Estimates, from a fitted model

# ML-estimated bulk modulus [GPa]; ML-estimated shear modulus [GPa]; ML-estimated modulus of elasticity [gigapascals]
Ag6 Al3 C6 Ho1 Sn3 = 90 39.5 100
Fm-3m MnP2N = 114 81 200
Mn1 Mo1 V1 = 192 94 240
CoI1.2Cl0.8O6 = 27.9 16.0 40
Ag5 Ge5 Sc2 Tb3 = 96 56 140
Cs3 Fe2 H15 Mg4 = 28.0 18.8 48
Dy1 P12 Ru4 = 180 102 250
Li0.94Cu0.06 = 14.9 5.1 12
R-3m Sr3(TaO4)2 = 89 42.4 110
Ni1 Ti3 = 125 44.8 120
Al0.17Fe0.83HO2 = 142 65 170
Ga1 La1 Ni1 O4 (I4/mmm) = 150 74 190
P3 Rh1 Y1 = 138 71 180
Rh0.4Se0.6 = 119 56 140
Fe85 Ir15 = 165 78 210
Ge1 K2 O3 = 47.4 21.0 54
KCuH12O9C = 23.7 11.8 30
Co1 Cr4 Li1 O8 = 181 72 180
Al1 Ni1 Pd1 Rh1 = 192 70 190
B3 Mn7 (P6_3mc) = 221 140 340
Ni0.532Cu0.5Nb3S6 = 102 46.8 120
H2ZnSeO5 = 49.8 25.7 67
Bi3 O16 Sm1 V4 = 87 35.8 90
Bi12 Br4 S1 = 35.2 13.2 34